# Output of a DFT surrogate for possibly hypothetical materials (not simulated directly)

When melt-quenched amorphous Te50Ge29Se11Si10 is calculated with an ML model of a learned potential, the density is 4.8 g/cm³.
When melt-quenched amorphous Al2O3-SiO2-Ta2O5 (molar ratio 40.3:50.7:9) is calculated with an ML model of a learned potential, the density is 3.3 g/cm³.
When melt-quenched amorphous SiO2-Al2O3-TiO2 (molar ratio 51.9:23.5:24.7) is calculated with an ML model of a learned potential, the density is 2.7 g/cm³.
We ran an ML model of a learned potential on amorphous As33Ga6Se39Si22 and found that its density is 3.8 g/cm³.
When melt-quenched amorphous Se59Si36Sb5 is calculated with an ML model of a learned potential, the density is 3.3 g/cm³.
When amorphous Si57Mg37Sc6 oxide is calculated with an ML model of a learned potential, the density is 2.6 g/cm³.
We ran an ML model of a learned potential on melt-quenched amorphous Al2O3-SiO2-Ta2O5 (molar ratio 31.9:58.2:9.9) and found that its density is 3.2 g/cm³.
We ran an ML model of a learned potential on melt-quenched amorphous Mg0.52Ge0.48O0.9N0.39 and found that its density is 3.5 g/cm³.
We ran an ML model of a learned potential on melt-quenched amorphous Te58As21Si14Se7 and found that its density is 4.8 g/cm³.
We ran an ML model of a learned potential on melt-quenched amorphous S55Se32Sb13 and found that its density is 3.4 g/cm³.
We ran an ML model of a learned potential on melt-quenched amorphous Se71Ge16As7Si6 and found that its density is 3.8 g/cm³.
We ran an ML model of a learned potential on melt-quenched amorphous Te44Sb31Ge25 and found that its density is 5.8 g/cm³.
When melt-quenched amorphous Ge51Te33Ga16 is calculated with an ML model of a learned potential, the density is 5.1 g/cm³.
When amorphous As9Se38Te53 is calculated with an ML model of a learned potential, the density is 5.2 g/cm³.
We ran an ML model of a learned potential on melt-quenched amorphous Si0.82Sr0.11Mg0.07O1.17N0.43 and found that its density is 2.8 g/cm³.
When melt-quenched amorphous Te86As14 is calculated with an ML model of a learned potential, the density is 5.8 g/cm³.
We ran an ML model of a learned potential on melt-quenched amorphous MgO-Sc2O3-Ta2O5-SiO2 (molar ratio 66.2:19.4:5.6:8.8) and found that its density is 4.0 g/cm³.
When melt-quenched amorphous SiO2-La2O3-TiO2 (molar ratio 81.3:9.9:8.8) is calculated with an ML model of a learned potential, the density is 3.0 g/cm³.
We ran an ML model of a learned potential on melt-quenched amorphous Al0.56Si0.37La0.07O1.33N0.24 and found that its density is 3.1 g/cm³.
When amorphous Si8Se83Te9 is calculated with an ML model of a learned potential, the density is 4.0 g/cm³.
We ran an ML model of a learned potential on melt-quenched amorphous SiO2-La2O3-Sc2O3 (molar ratio 86.4:9.7:4) and found that its density is 3.0 g/cm³.
We ran an ML model of a learned potential on melt-quenched amorphous TiO2-SiO2 (46 mol% SiO2, balance TiO2) and found that its density is 3.0 g/cm³.
We ran an ML model of a learned potential on melt-quenched amorphous Se54Ge28As18 and found that its density is 4.3 g/cm³.
We ran an ML model of a learned potential on melt-quenched amorphous Mg0.58Ga0.42O0.76N0.3 and found that its density is 3.6 g/cm³.
When melt-quenched amorphous Te0.87Ti0.13O1.71N0.19 is calculated with an ML model of a learned potential, the density is 4.6 g/cm³.
We ran an ML model of a learned potential on melt-quenched amorphous Se56As30S14 and found that its density is 3.9 g/cm³.
When melt-quenched amorphous Si0.85Ti0.15O1.83N0.12 is calculated with an ML model of a learned potential, the density is 2.3 g/cm³.
When melt-quenched amorphous Se52As43Ga5 is calculated with an ML model of a learned potential, the density is 4.3 g/cm³.
We ran an ML model of a learned potential on amorphous Si15Sb15Se56S14 and found that its density is 3.8 g/cm³.
When melt-quenched amorphous Se34Ge32Si17Te17 is calculated with an ML model of a learned potential, the density is 4.3 g/cm³.
We ran an ML model of a learned potential on melt-quenched amorphous Si0.6Al0.26La0.14O0.98N0.55 and found that its density is 3.4 g/cm³.
When amorphous Sb23Ge16Si5Se56 is calculated with an ML model of a learned potential, the density is 4.7 g/cm³.